# ML estimates

- BaY3B24 (Pmmm, no. 47): ML-r²SCAN visible transmittance T_vis at a film thickness of 10 nm 79 %
- Sn3TeS2 (P-3m1, no. 164): ML-r2SCAN+rVV10 visible transmittance T_vis at a film thickness of 10 nm 10 %
- MgW6Sb (P4/mmm, no. 123): ML-r²SCAN visible transmittance T_vis at a film thickness of 10 nm 16 %
- La3Pt4Ge2 (C2/m, no. 12): ML-r²SCAN visible transmittance T_vis at a film thickness of 10 nm 38 %
- Sr2Ga3Pt2 (C2/m): ML-r2SCAN+rVV10 visible transmittance T_vis at a film thickness of 10 nm 32 %
- Sc2InGa6Ge3Pt2 (C2/m, no. 12): ML-r²SCAN visible transmittance T_vis at a film thickness of 10 nm 15 %
- LaPd2Ge3 (I4/mmm, no. 139): ML-r²SCAN visible transmittance T_vis at a film thickness of 10 nm 32 %
- Ca3PtAgAuIn3 (P-6, no. 174): ML-r²SCAN visible transmittance T_vis at a film thickness of 10 nm 32 %
- Er2CuGe6 (Amm2, no. 38): ML-r²SCAN visible transmittance T_vis at a film thickness of 10 nm 19 %
- Ti3Mn9Ni8Ru4 (P1, no. 1): ML-r²SCAN visible transmittance T_vis at a film thickness of 10 nm 15 %
- TaRu2 (C2/m, no. 12): ML-r²SCAN visible transmittance T_vis at a film thickness of 10 nm 11 %
- Y5GaPdPt3 (I4/mmm, no. 139): ML-r²SCAN visible transmittance T_vis at a film thickness of 10 nm 46 %